Surrogate-model predictions

P63/mmc Na3Sb(0001) on P-3c1 Mg4Nb2O9(0001) by ML-r2SCAN+rVV10 => work of separation per unit area 1.47 J m-2
orthorhombic TiSi(001) deposited on zircon-type TbVO4(100) by ML-r2SCAN+rVV10 (remark: this method failed a lab check: work of separation) => work of separation per unit area 1.58 J m-2
hexagonal Nb2GaC(0001) deposited on tetragonal ZnCN2(110) by ML-r2SCAN+rVV10 (remark: this method failed a lab check: work of separation) => work of separation per unit area 1.88 J m-2
tetragonal V5Si3(100) deposited on bcc V(100) by ML-r2SCAN+rVV10 => work of separation per unit area 4.81 J m-2
AlB2-type ThNi2(10-11) deposited on SnSe(010) (Cmcm) by ML-r2SCAN+rVV10 (remark: this method failed a lab check: work of separation) => work of separation per unit area 1.47 J m-2
cubic CaSe(100) deposited on tetragonal Pb2ZrTiO6(110) [perovskite (100)] by ML-r2SCAN+rVV10 => work of separation per unit area 1.47 J m-2
tetragonal VNi3(101) deposited on fcc Cu(111) by ML-r2SCAN+rVV10 => work of separation per unit area 4.02 J m-2
I4/mmm Mn2Au(001) on I-42d AgGaSe2(110) by ML-r2SCAN+rVV10 (remark: this method failed a lab check: work of separation) => work of separation per unit area 1.85 J m-2
hexagonal C(0001) deposited on monoclinic NbSb2(20-1) by ML-r2SCAN+rVV10 => work of separation per unit area 0.38 J m-2
L12 VRh3(100) deposited on ferroelectric orthorhombic ZrO2(100) by ML-r2SCAN+rVV10 (remark: this method failed a lab check: work of separation) => work of separation per unit area 2.83 J m-2
CuPd(110)/TiSi2(111) (C49 structure) by ML-r2SCAN+rVV10 (remark: this method has passed no lab check, and failed one on pairs that react) => interface separation energy 3.47 J m-2
hexagonal Re(10-11) deposited on rhombohedral NaLuS2(10-14) by ML-r2SCAN+rVV10 (remark: this method failed a lab check: work of separation) => work of separation per unit area 1.43 J m-2
Fm-3m Pd(100) on R-3m PdCoO2(0001) by ML-r2SCAN+rVV10 => work of separation per unit area 3.97 J m-2
hexagonal K3Sb(0001) deposited on orthorhombic NaAlF4(010) by ML-r2SCAN+rVV10 => work of separation per unit area 0.4 J m-2
delafossite PtCoO2(01-12) deposited on tetragonal CuInS2(101) by ML-r2SCAN+rVV10 (remark: this method failed a lab check: work of separation) => work of separation per unit area 1.17 J m-2
Fm-3m LaH2(111) on Pnma YFeO3(110) by ML-r2SCAN+rVV10 (remark: this method failed a lab check: work of separation) => work of separation per unit area 1.73 J m-2
monoclinic TaSe3(001) deposited on tetragonal TaTe4(100) by ML-r2SCAN+rVV10 => work of separation per unit area 0.32 J m-2
tetragonal Sn(110) deposited on α-Pa(110) by ML-r2SCAN+rVV10 => work of separation per unit area 2.29 J m-2
tetragonal Zr5Te4(110) deposited on hexagonal Nb2AlC(0001) by ML-r2SCAN+rVV10 => work of separation per unit area 2.36 J m-2
Os(0001)/Ta-terminated TaN(0001) (tungsten carbide structure) by ML-r2SCAN+rVV10 (remark: this method has passed no lab check, and failed one on pairs that react) => interface separation energy 6.7 J m-2
tetragonal ZrS(001) deposited on tetragonal Li2CN2(100) by ML-r2SCAN+rVV10 (remark: this method failed a lab check: work of separation) => work of separation per unit area 0.6 J m-2
orthorhombic ZrPtGe(100) deposited on orthorhombic ScGe2(010) by ML-r2SCAN+rVV10 => work of separation per unit area 4.01 J m-2
orthorhombic TiGe2(010) deposited on hexagonal C(0001) by ML-r2SCAN+rVV10 => work of separation per unit area 0.38 J m-2
Cu(111)/B-terminated Ta2B(001) (CuAl2 type) by ML-r2SCAN+rVV10 (remark: this method has passed no lab check, and failed one on pairs that react) => interface separation energy 3.68 J m-2
Ca(111)/Ti2N(111) (anti-rutile type) by ML-r2SCAN+rVV10 (remark: this method has passed no lab check, and failed one on pairs that react) => interface separation energy 1.66 J m-2
cubic Fe(110) deposited on hexagonal ScTe(10-10) by ML-r2SCAN+rVV10 => work of separation per unit area 1.49 J m-2
tetragonal Ir3Si(001) deposited on spinel MgIn2S4(100) by ML-r2SCAN+rVV10 (remark: this method failed a lab check: work of separation) => work of separation per unit area 2.43 J m-2
I4/mcm Pt3Ge(101) on Pm-3m Pd3Sn(111) by ML-r2SCAN+rVV10 => work of separation per unit area 3.22 J m-2
CaCu5-type YCo5(10-10) deposited on tetragonal MoO2(100) by ML-r2SCAN+rVV10 => work of separation per unit area 2.44 J m-2
CsCl-type ThTe(110) deposited on tetragonal Zr3Si(100) by ML-r2SCAN+rVV10 => work of separation per unit area 2.44 J m-2
Pm-3m Fe4N(100) on Pna21 MgGeN2(010) by ML-r2SCAN+rVV10 (remark: this method failed a lab check: work of separation) => work of separation per unit area 2.98 J m-2
I4/mmm Tb2O2Te(101) on Fm-3m SnTe(111) by ML-r2SCAN+rVV10 => work of separation per unit area 0.6 J m-2